Machine-learning estimates, not calculations

formula  symmetry  system  method  result
c-BN  -  pair made of a N vacancy defect and a Re-on-B substitution (Vac_{N}–Re_{B})  ML-predicted HSE  binding energy (positive if they attract) (Re_B(+2) + v_N(+1) → Re_B–v_N(+3)) -0.1 eV
2H-WS2  P63/mmc  In on W's site next to Ti on W's site  ML-HSE  binding energy (positive if they attract) (between neutral defects) 0.1 eV
monoclinic HfO2  -  pair made of a Te-on-O substitution and a Sc-on-Hf substitution (Te_{O}–Sc_{Hf})  ML-predicted HSE  binding energy (positive if they attract) (Sc_Hf(-1) + Te_O(-2) → Sc_Hf–Te_O(-3)) 0.23 eV
diamond cubic Si  Fd-3m  Bi on Si's site next to interstitial Cr  estimated HSE  binding energy (positive if they attract) (Bi_Si(+1) + Cr_i(+1) → Bi_Si–Cr_i(+2)) -0.31 eV
zinc blende GaAs  -  pair made of an O-on-As substitution and an O-on-As substitution (O_{As}–O_{As})  surrogate HSE  binding energy (positive if they attract) (between neutral defects) 1.29 eV
zircon-type HfSiO4  -  pair made of a Si vacancy defect and a Mo-on-Si substitution (Vac_{Si}–Mo_{Si})  ML-estimated HSE  binding energy (positive if they attract) (Mo_Si(+2) + v_Si(-1) → Mo_Si–v_Si(+1)) 1.22 eV
wurtzite GaN  -  pair made of vanadium in an interstitial position and a Be-on-Ga substitution  estimated HSE  binding energy (positive if they attract) (Be_Ga(-1) + vanadium_i(+2) → Be_Ga–vanadium_i(+1)) 1.95 eV
cubic InP  F-43m  pair made of a S-on-P substitution and a Ga-on-P substitution (S_{P}–Ga_{P})  surrogate HSE  binding energy (positive if they attract) (Ga_P(-1) + S_P(+1) → Ga_P–S_P(0)) 0.36 eV
α-Al2O3  R-3c  Se on O's site next to interstitial Cu  ML-HSE  binding energy (positive if they attract) (Se_O(+1) + Cu_i(+2) → Se_O–Cu_i(+3)) -0.14 eV
diamond-cubic Ge  -  pair made of Te on a lattice site and N on a lattice site (Te_{Ge}–N_{Ge})  ML-HSE  binding energy (positive if they attract) (N_Ge(-1) + Te_Ge(+2) → N_Ge–Te_Ge(+1)) 1.77 eV
tetragonal SrTiO3  I4/mcm  Li on Ti's site next to interstitial Ti  ML-estimated HSE  binding energy (positive if they attract) (Li_Ti(-3) + Ti_i(+3) → Li_Ti–Ti_i(0)) 1.13 eV
wurtzite AlN  -  pair made of Co in an interstitial position and an Al vacancy defect (Co_{i}–Vac_{Al})  surrogate HSE  binding energy (positive if they attract) (between neutral defects) 6.88 eV